formula; theory; remark; Vth shift [V]
a-SiO2/a-HfO2 (oxide layer: 75% Be + 25% W); ML-DFT-r2SCAN; "a learned potential made the glass; this method failed a lab check; the HfO2 is largely crystalline"; 0.095
a-SiO2/a-HfO2 (oxide layer: 75% Tc + 25% Nb); ML-DFT-r2SCAN; "a learned potential made the glass; this method failed a lab check; the HfO2 is largely crystalline"; -0.192